Properties predicted by machine learning for real and hypothetical materials (not calculations)

The (11-22) surface plane of Y2Ag2InSn in #156 was studied in an ML model of the study of adsorption in HSE06+D4 (starting from r²SCAN's structures), where its H* adsorption energy ΔE_ads (hybrid DFT, HSE06+D4) equals -0.80 eV.
Within ML-r²SCAN+rVV10, glassy SiO2–SrO (84 mol% SiO2, 16 mol% SrO) (remark: a learned potential made the glass) is found to have an energy of formation from the elements of -3.04 eV/atom.
the Sc2C(01-11) (P-3m1)/Ta3N5(001) (Cmcm) contact was studied in ML-r²SCAN+rVV10 with HSE06 band edges (remark: this method failed a lab check), where its electron Schottky barrier equals 0.06 eV.
amorphous Nb30As29Sb4Te37 was studied in ML-DFT (r2SCAN) (remark: a learned potential made the glass), where its dielectric constant κ (static) equals 21.8.
Within ML-r²SCAN+rVV10, bilayer Cu3Te2O6I2 (remark: this method failed a lab check) is found to have a reversible work of separation per unit interface area of 0.266 J/m².
the interface of Ga0.3125Al0.6875As with Ge0.9375Si0.0625, coherently strained to (110)-oriented Ge was studied in ML-HSE06 + SOC (remark: this method failed a lab check), where its valence-band offset (Al0.6875Ga0.3125As minus Si0.0625Ge0.9375) equals -1.01 eV.
Within ML-r²SCAN+rVV10 with HSE06 band edges, the MoTe2(0001) (P63/mmc)/SnO2(100) (P42/mnm) heterojunction, lattice match 2 is found to have a valence-band offset (MoTe2 minus SnO2) of 3.11 eV.
Within ML-DFT (r2SCAN), the (102) surface plane of B3Si in #122 is found to have a H adsorption energy (r2SCAN) of -1.10 eV.